{"compound": "Mg2HfSnO6", "space_group": "P21/c, No. 14", "method": "ML-HSE", "predicted band gap [eV]": 5.5}